ML-r2SCAN+rVV10 predicts that orthorhombic K2LiZnBr5 (110) in Cmc2_1 has an ionization potential (IP) of 6.5 eV. ML-r2SCAN meta-GGA predicts that tetragonal Bi2HgO4 (001) in I4/mmm has an ionization potential (IP) of 4.9 eV. ML-r2SCAN meta-GGA gives tetragonal Na3PO4 (101) in I-42m an ionization potential (IP) of 4.7 eV. ML-r2SCAN+rVV10 gives orthorhombic Cs4Ag2BiSb (001) in Amm2 an ionization potential (IP) of 2.0 eV.